Approximate values from a learned model.

Task: estimate the ML-DFT-r2SCAN result for a film of LaIr$_{5}$ on β-Ga$_{2}$O$_{3}$(100).
Answer: interface energy -0.77 J/m²